Estimates, from a fitted model

For each compound: ML-estimated lattice constant a [nm]; ML-estimated thermal expansion coefficient [×10⁻⁶ K⁻¹]; ML-estimated bulk modulus K [GPa]; ML-estimated Debye characteristic temperature [K]; ML-estimated room-temperature thermal conductivity [W/m·K]
yttrium iron magnesium germanide Y2FeMg4Ge2 (I4/mmm, #139): 0.802, 15, 66, 361, 2.62
FeTe2O4 (Fd-3m, #227): 0.980, 12, 52, 267, 2.23
scandium rhodium germanide ScRh3Ge (Pm-3m, #221): 0.4521, 10, 190, 365, 4.02
cesium terbium selenide CsTbSe2 (P63/mmc, #194): 0.4227, 16, 38.5, 203, 1.49
NdOsAsO (P4/nmm, #129): 0.4002, 10, 134, 310, 5.3
lithium aluminum sulfide LiAlS2 (I-42d, #122): 0.5640, 9, 53, 419, 10.9
intermetallic AlRuCo2 (Fm-3m, #225): 0.5601, 10, 228, 432, 56
calcium rhenium tungsten oxide Ca8Re2W3O24 (R-3m, #166): 0.794, 12, 104, 392, 1.80